Neural-network predictions for possibly hypothetical materials (not simulated directly):

[ML-r2SCAN] KLuO2 (space group R-3m): E(VB) − E(VB−1) = 0.003 eV
[ML-r2SCAN] AgSe₂Tb (space group R3̄m, no. 166): E(VB) − E(VB−1) = 0.003 eV
[ML-r2SCAN+rVV10] Re4H10Al2S (space group P21/c): E(VB) − E(VB−1) = 0.007 eV
[ML-r2SCAN] CaFNZn (space group P4/nmm, no. 129): E(VB) − E(VB−1) = 0.000 eV
[ML-r2SCAN] B₅O₁₀TbZn (space group P2₁/c, no. 14): E(VB) − E(VB−1) = 0.000 eV
[ML-r2SCAN] FrSr2IO6 (space group R3): E(VB) − E(VB−1) = 0.016 eV
[ML-r2SCAN+rVV10] At₃Br₂Ge₅N₅ (space group P1, no. 1): E(VB) − E(VB−1) = 0.153 eV
[ML-r2SCAN+rVV10] FeLi₂S₅Y₂ (space group Pnma, no. 62): E(VB) − E(VB−1) = 0.015 eV
[ML-r2SCAN] Rb3CaHP2O8 (space group C2/m): E(VB) − E(VB−1) = 0.011 eV
[ML-r2SCAN+rVV10] C₆H₆BrN (space group Pnma, no. 62): E(VB) − E(VB−1) = 0.000 eV
[ML-r2SCAN+rVV10] ordered Hg₀.₅Cd₀.₅Te₀.₅S₀.₅ (space group I2₁2₁2₁, no. 24): E(VB) − E(VB−1) = 0.003 eV
[ML-r2SCAN+rVV10] K4GaSb5 (space group C2): E(VB) − E(VB−1) = 0.200 eV